Machine-learning estimates for known or invented materials (not calculations):

With ML-r²SCAN+U+rVV10 shifted to the HSE06 gap, we obtain for CoTlCsBr4 [P2_1/m, No. 11] a direct optical absorption coefficient α at λ = 589 nm of 0.0 per μm.
With ML-r²SCAN+rVV10, we obtain for Cs4BeP2 [R-3m] a valence-band hole effective mass within the ab plane of 1.80 m₀.
With ML-r²SCAN+U, we obtain for BaMnAsO6 [P312] a saturation magnetisation μ_0M_s of 0.222 T.
Calculations on RuBiRaO6 [P312, No. 149] (temp. 300 K) with ML-DFT (r2SCAN) yield a thermal-conductivity-weighted median phonon lifetime of 12.1 ps.